Approximate values from a learned model for real and hypothetical materials.

Within ML-DFT (r2SCAN), a (100)-oriented surface of PdV$_{2}$S$_{5}$ (space group C2/m, No. 12) is found to have a work function Φ of 5.70 eV.
Within ML-r2SCAN, quasi-harmonic to first order, SiGeIr4O12 (space group P4/mmm) is found to have an average linear CTE at 300 K (r2SCAN) of 4.2 ppm/°C.
Ge at the P position (GeP) in Ca$_{3}$Si$_{8}$P$_{14}$ (space group P2$_{1}$/c, No. 14) was studied in ML-hybrid DFT (HSE06) (remark: further charges may be stable), where its (0/-) CTL above the VBM equals 0.17 eV.
Within ML-r2SCAN+U, Co$_{2}$FeNbO$_{6}$ (space group R3, No. 146) is found to have a heat of formation of -1.97 eV atom⁻¹.